Predictions of a model fitted to DFT.

Calculations on a (20-1)-oriented SnTi3Pb2Ba6O18 surface (Cm) with ML-r²SCAN yield a surface formation energy of 1.0 J m-2.
With ML-HSE06, we obtain for Re4TaP3N16 (I-4) a clamped-ion dielectric permittivity ε(∞) of 7.9.
With ML-r²SCAN, we obtain for the Ga–C exchange defect in CGa12 (I4/mmm) (charge: 0) an energy required to interchange two atoms on nearby lattice sites of 1.9 eV.
Calculations on Mg2NiTa2O8 (C2/c) with ML-r2SCAN+U and HSE06 yield a clamped-ion dielectric permittivity ε(∞) of 3.9.
Calculations on S on F's site in PoOF2 (Pca21) with ML-r2SCAN+rVV10 with HSE06 band edges (remark: further charges may be stable) yield a (+/0) donor level above the valence band of 2.0 eV.
With ML-r²SCAN, we obtain for a solid solution of cobalt in rhodium at a temperature of 600 K a free energy of solute segregation to grain boundaries of -0.2 eV.
Calculations on the Ti3C2Cl2/1L ZrS2 junction with ML-r2SCAN+rVV10 yield an unrelaxed interfacial cleavage energy of 0.2 J m-2.
Calculations on a-Mo72Ti15Nb13 with ML-r²SCAN (remark: a learned potential made the glass; the modulus is about 15% above a fully relaxed glass's) yield a modulus of elasticity in tension of 139 GPa.
Calculations on AlGaAs2 (001) contacted by ScAl3 with ML-r2SCAN with HSE06 band edges (remark: this method failed a lab check) yield an electron barrier height of 0.7 eV.
With ML-r2SCAN+rVV10 with HSE06 band edges, we obtain for the RuO2 (110) [P4_2/mnm]/HfO2 (011) [Pbca] interface (remark: this method failed a lab check) an electron barrier height of 3.7 eV.
With ML-r²SCAN, we obtain for the dilute limit of Cu doping in bcc In an enthalpy of dissolution of the solute from its elemental form of 0.7 eV.
Calculations on the dilute limit of V doping in ω-Hf with ML-r²SCAN yield an enthalpy of dissolution of the solute from its elemental form of 0.6 eV.
With ML-r²SCAN, we obtain for P in Cu at 700 K a free energy of solute segregation to grain boundaries of -0.8 eV.
Calculations on the (100) surface of Rb2AgSbCl6 (Fm-3m) (from the bulk band edges) with ML-r2SCAN+rVV10 yield an IP of 4.5 eV.
With an ML model of a dielectric-dependent hybrid with spin–orbit coupling, we obtain for Ba0.5Ca0.5HfO3/KTa0.5Nb0.5O3 on La0.5Bi0.5ScO3(001) (remark: this method failed a lab check) a valence band discontinuity ΔEv (positive if higher in Ba0.5Ca0.5HfO3) of -0.4 eV.
Calculations on Ca3PtPd2 (Pnma) with ML-r2SCAN+rVV10 yield an estimated band-gap energy of 0.0 eV.
Calculations on the As2Se3 (010) [P2_1/c]/PaAs2 (001) [P4/nmm] interface, lattice match 2 with ML-r2SCAN+rVV10 (remark: this method failed a lab check) yield a separation work of 0.5 J m-2.
With ML-r²SCAN, we obtain for Ac2BaB4O10 (P2_1/c) a total (electronic + ionic) dielectric constant of 13.
Calculations on bilayer TaRuSe4 with ML-r2SCAN+rVV10 (remark: this method failed a lab check) yield an interfacial work of separation of 0.36 J m-2.
With ML-r2SCAN+rVV10, we obtain for Cs2Sb4S7 (C2/c) a compression modulus of 20 GPa.
With ML-r2SCAN+rVV10, we obtain for bilayer HfTe2 (remark: this method failed a lab check) an interfacial work of separation of 0.31 J m-2.
With ML-HSE06 with spin–orbit coupling, we obtain for a MgS/InP heterostructure, strained to AlP0.625Sb0.375 (001) (remark: this method failed a lab check) a conduction band discontinuity ΔEc (positive if higher in InP) of -0.8 eV.
Calculations on the Td-MoTe2/1L InSe junction with ML-r2SCAN+rVV10 with HSE06 band edges (remark: this method failed a lab check) yield an electron barrier height of 0.7 eV.
Calculations on an AlAs1−xPx (x = 0.625)/Al0.25Ga0.75As0.1875P0.8125 heterostructure, strained to GaP (001) with ML-HSE06 with spin–orbit coupling (remark: this method failed a lab check) yield a valence band discontinuity ΔEv (positive if higher in AlAs0.375P0.625) of -0.3 eV.